Predictions of a model fitted to DFT for real and hypothetical materials.

compound  space group  system  theory  remark  result
scandium zirconium arsenide (Sc2Zr3As4)  P-3m1  (10-15) surface plane  ML-DFT (r2SCAN)  -  E_surf 1.16 J m⁻²
gallium antimonide/germanium on a (001) AlSb substrate  -  -  ML-HSE06 with spin–orbit coupling  this method failed a lab check  band offset CBM(second layer) − CBM(first layer) -0.73 eV